# Output of a DFT surrogate for possibly hypothetical materials

a BePd contact to AlN(0001) was studied in ML-r²SCAN with HSE06 band edges (remark: this method failed a lab check), where its electron barrier height equals 2.99 eV.
a HfIr3 contact to AlGaAs2(110) was studied in ML-r²SCAN with HSE06 band edges (remark: this method failed a lab check), where its electron barrier height equals 0.78 eV.
ScGa on H-terminated diamond(001) was studied in ML-r²SCAN with HSE06 band edges (remark: this method failed a lab check), where its electron barrier height equals 4.43 eV.
Within ML-r²SCAN with HSE06 band edges, MoPt2Si3 on ZnS(001) (remark: this method failed a lab check) is found to have an electron barrier height of 1.54 eV.